Surrogate-model predictions

monoclinic HfO2 (P2_1/c), N_{i}–N_{O} pair
functional: ML-hybrid DFT (HSE06)
E_bind (isolated defects minus complex) for N_{O}[-1] + N_{i}[-3] -> (N_{O}-N_{i})[-4]: -0.56 eV